{"formula": "Hf18Zn15Fe3Co4", "sg": "No. 10", "xc": "ML-DFT (r2SCAN)", "sunlight absorbed by an opaque piece [%]": 43}
{"formula": "Mg24Zn5Co6PtRh", "sg": "No. 12", "xc": "ML-DFT (r2SCAN)", "sunlight absorbed by an opaque piece [%]": 33}